Estimates from a network trained on simulations for real and hypothetical materials (not calculations):

Fm-3m NiO(100) on Cmcm Sr2Ta2O7(010), fit 2 / ML-r2SCAN+rVV10 with HSE06 band edges / valence band discontinuity ΔEv (positive if higher in NiO) 2.03 eV
GaSb0.3125P0.6875/GaP0.5625As0.4375 heterojunction, coherently strained to (110)-oriented Ge / ML-HSE06 with spin–orbit coupling (remark: this method failed a lab check) / conduction band discontinuity ΔEc (positive if higher in GaAs0.4375P0.5625) -0.11 eV